Estimates, from a fitted model

Columns: ML-estimated formation enthalpy [eV/atom]; ML-estimated mean atomic volume [Å³]; ML-estimated thermal conductivity [W/mK]
CaRb2O2 | -2.01 21.0 1.87
SrH2O2 | -2.01 11.96 8.1
In0.686Pd0.1564Si0.6256Au0.532 [Pm-3m] | -0.17 19.35 23.9
Cu3BiS4 | -0.29 20.1 1.79
Co3LaF12 | -2.71 13.22 2.06
Fe10.97Mo2.03 | 0.04 12.26 15.4
Rb6ErZn3H15 | -0.35 17.35 1.14
W3O8 | -2.11 13.20 30.6
H3Os [P6_3/mcm, No. 193] | 0.16 7.03 15.6
Al2Si | 0.00 18.08 68
Y2C2O4 | -2.62 13.36 6.1
NdRbF4 | -3.96 16.76 2.26
Cl17Sn4 | -1.06 31.8 1.30
HoCrS3 | -1.62 18.30 1.88
YbBa2Cl7 | -2.80 28.3 0.95
EuBr2 | -2.38 31.8 1.02